Values estimated by a neural network for possibly hypothetical materials:

Calculations on the (01-1) surface of C22H40N4 (P-1) with ML-r²SCAN yield a hydrogen adsorption energy calculated with the r²SCAN functional of 0.78 eV.